Estimates from a network trained on simulations for known or invented materials

ML-r2SCAN with HSE06 band edges predicts that the Ta2Co/Ga2AsP(001) interface (remark: this method failed a lab check) has an Ec − EF at the interface of 1.06 eV.
ML-r2SCAN with HSE06 band edges gives the ScCu/GaAs(110) interface (remark: this method failed a lab check) an Ec − EF at the interface of 0.38 eV.